Learned estimates of DFT results for materials that may not exist (not first-principles results)

We ran ML-r2SCAN+rVV10 on a cubic hafnium carbide (100)/zircon gadolinium vanadate (100) stack and found that its shortest interfacial contact distance is 2.15 Å.
We ran ML-r2SCAN+rVV10 on a ζ-Fe2N-type ditungsten carbide (101)/orthorhombic BaAg2(011) stack and found that its shortest interfacial contact distance is 2.45 Å.
We ran ML-r2SCAN+rVV10 on Pnma SrCaGe(100) on I-42d CuGaS2(101) and found that its shortest interfacial contact distance is 2.31 Å.
We ran ML-r2SCAN+rVV10 on a cubic V3Sb(110)/hexagonal ruthenium(0001) stack, lattice match 2 and found that its shortest interfacial contact distance is 2.37 Å.
We ran ML-r2SCAN+rVV10 on a rhombohedral double perovskite Ba2BiSbO6(11-20)/cubic strontium oxide (100) stack and found that its shortest interfacial contact distance is 2.26 Å.
When a cubic zinc selenide (110)/orthorhombic indium phosphate (010) stack is calculated with ML-r2SCAN+rVV10, the shortest interfacial contact distance is 1.94 Å.
When a H-phase Ti2AlN(0001)/tetragonal Ca4As2O(001) stack is calculated with ML-r2SCAN+rVV10, the shortest interfacial contact distance is 2.71 Å.
When I-43m Li3NbO4(110) on P21/m ZrS3(001) is calculated with ML-r2SCAN+rVV10, the shortest interfacial contact distance is 2.82 Å.
We ran ML-r2SCAN+rVV10 on a bct indium(101)/tetragonal tin dioxide (101) stack, lattice match 2 and found that its shortest interfacial contact distance is 2.17 Å.
We ran ML-r2SCAN+rVV10 on a 3C-Ag(110)/cubic scandium oxide (100) stack and found that its shortest interfacial contact distance is 2.20 Å.
We ran ML-r2SCAN+rVV10 on P6/mmm YSi2(10-10) on R-3m LiPb(01-12) and found that its shortest interfacial contact distance is 2.69 Å.
We ran ML-r2SCAN+rVV10 on a rock-salt ThGe(100)/antiferroelectric lead zirconate (001) stack and found that its shortest interfacial contact distance is 2.33 Å.
When R-3m RbSmSe2(10-14) on P6/mmm TaB2(0001) is calculated with ML-r2SCAN+rVV10, the shortest interfacial contact distance is 2.59 Å.
We ran ML-r2SCAN+rVV10 on a cubic nickel monoaluminide (110)/rhombohedral alumina(01-12) stack and found that its shortest interfacial contact distance is 1.87 Å.
When an orthorhombic Ba2ZnSb2(110)/cubic cadmium telluride (110) stack, lattice match 2 is calculated with ML-r2SCAN+rVV10, the shortest interfacial contact distance is 2.84 Å.
When a D03 triiron silicide (111)/antifluorite potassium sulfide (110) stack, lattice match 2 is calculated with ML-r2SCAN+rVV10, the shortest interfacial contact distance is 2.33 Å.
We ran ML-r2SCAN+rVV10 on an orthorhombic yttrium monosilicide (001)/cubic sodium chloride (100) stack and found that its shortest interfacial contact distance is 2.89 Å.
When a cubic NiMnSb(100)/hexagonal tungsten disulfide (0001) stack is calculated with ML-r2SCAN+rVV10, the shortest interfacial contact distance is 2.26 Å.
We ran ML-r2SCAN+rVV10 on a tetragonal bismuth oxyiodide (001)/hexagonal niobium disilicide (0001) stack and found that its shortest interfacial contact distance is 2.98 Å.
We ran ML-r2SCAN+rVV10 on an α-Ti3SiC2(0001)/orthorhombic AlGaN2(100) [wurtzite (11-20)] stack and found that its shortest interfacial contact distance is 2.05 Å.
When a hexagonal Mo2GaC(0001)/tantalum nitride (10-10) [P-62m] stack is calculated with ML-r2SCAN+rVV10, the shortest interfacial contact distance is 2.13 Å.
We ran ML-r2SCAN+rVV10 on a cubic ZrIr3(100)/orthorhombic Zr3AlN(010) stack and found that its shortest interfacial contact distance is 2.54 Å.
When a cubic barium oxide (100)/rhombohedral alumina(11-23) stack is calculated with ML-r2SCAN+rVV10, the shortest interfacial contact distance is 1.74 Å.
We ran ML-r2SCAN+rVV10 on Im-3m W(110) on I4/mmm BaO2(001) and found that its shortest interfacial contact distance is 1.85 Å.
When I4/mmm OsAl2(001) on R-3m AgScO2(01-12) is calculated with ML-r2SCAN+rVV10, the shortest interfacial contact distance is 1.78 Å.
When a cubic barium sulfide (100)/cubic zinc telluride (100) stack is calculated with ML-r2SCAN+rVV10, the shortest interfacial contact distance is 2.31 Å.
We ran ML-r2SCAN+rVV10 on F-43m SiGe(110) on I4/mmm MoAl2(101), fit 3 and found that its shortest interfacial contact distance is 2.36 Å.
We ran ML-r2SCAN+rVV10 on Fm-3m Ca(111) on P-3m1 SrMg2Bi2(0001) and found that its shortest interfacial contact distance is 3.17 Å.
When a bct indium(101)/rhombohedral barium hexafluorotitanate (10-10) stack is calculated with ML-r2SCAN+rVV10, the shortest interfacial contact distance is 2.73 Å.
When Pm-3m BaMoO3(100) on P4/mmm PdHg(111) is calculated with ML-r2SCAN+rVV10, the shortest interfacial contact distance is 2.45 Å.
We ran ML-r2SCAN+rVV10 on a cubic vanadium nitride (100)/cubic Laves phase NdMg2(100) stack and found that its shortest interfacial contact distance is 2.13 Å.
When a B2 thorium monotelluride (110)/hexagonal SrCuAs(0001) stack is calculated with ML-r2SCAN+rVV10, the shortest interfacial contact distance is 3.06 Å.